Estimates for ideal, clean interfaces

{"compound": "HfSiS(001) (P4/nmm)/Co2Si(100) (Pnma)", "method": "estimated r²SCAN+rVV10", "separation work [J m⁻²]": 2.4}
{"compound": "Fmmm Cs2P3(100) on P42/nmc ZrO2(100)", "method": "estimated r²SCAN+rVV10", "separation work [J m⁻²]": 0.6}
{"compound": "AgMg(110) on TaN(10−11) (ε-TaN structure)", "method": "estimated r²SCAN+rVV10", "remark": "this method has passed no lab check, and failed one on pairs that react", "ideal work of separation (W_sep) [J m⁻²]": 2.2}
{"compound": "LaPt2(110) (Fd-3m)/InSb(110) (F-43m)", "method": "estimated r²SCAN+rVV10", "remark": "this method failed a lab check: work of separation", "separation work [J m⁻²]": 1.8}